Neural-network predictions for materials that may not exist (not calculations)

With ML-r²SCAN, we obtain for Y$_{12}$Co$_{3}$Au$_{2}$ [I4/mmm] a 12 component of the elastic stiffness tensor in Voigt notation of 38 GPa.

With ML-r2SCAN+rVV10, we obtain for Al$_{2}$GeS [I$\bar{4}$2d] a gap to the next-higher conduction band of 0.09 eV.

Calculations on KSbSeO [P$\bar{1}$] with ML-r2SCAN + spin-orbit coupling yield a spin-splitting parameter α of the conduction band of 0.0000 eV Å.

Calculations on YAu on F-terminated diamond(110) with ML-r2SCAN with HSE06 band edges (remark: this method failed a lab check) yield a hole injection barrier of 4.73 eV.

With ML-r2SCAN+rVV10, we obtain for Cs2RaI2Cl2 [I4/mmm] a hole effective mass in the ab plane of 2.37 m_e.

With ML-r²SCAN, we obtain for Zn$_{3}$AlGaO$_{6}$ [R3m] a lattice vibrational free energy at 50 K of 70.3 meV per atom.

With ML-r2SCAN+U, we obtain for Mg$_{2}$NiWO$_{6}$ [I4/m] a m$_{e}$* (∥ ab) of 3.8 m_e.

With ML-r²SCAN, we obtain for Rb$_{2}$MgH$_{4}$ [C2/c] a lattice contribution to the permittivity ε$_{latt}$ of 4.53.

With ML-r2SCAN + spin-orbit coupling, we obtain for Sr2ZnI6 [P-31m] a CB spin splitting of 0.0 meV.

With ML-r2SCAN+rVV10 with HSE06 band edges, we obtain for La substituting for Al (LaAl) in Al$_{2}$Te$_{3}$ [I$\bar{4}$2d] (in the growth that favours it most) (remark: further charges may be stable) a defect formation energy at the valence band maximum (q = +1) of 1.47 eV.

Calculations on a Zn-on-Cu antisite (ZnCu) in CuZn$_{2}$GaSe$_{4}$ [I$\bar{4}$2m] (in the growth that favours it most) with ML-r2SCAN with HSE06 band edges (remark: further charges may be stable) yield a defect formation energy at the valence band maximum (q = -1) of 3.64 eV.

Calculations on Y2Hf3Ti3Mn16 [Cm] with ML-r²SCAN yield a Debye sound velocity v$_{D}$ of 3.39 km/s.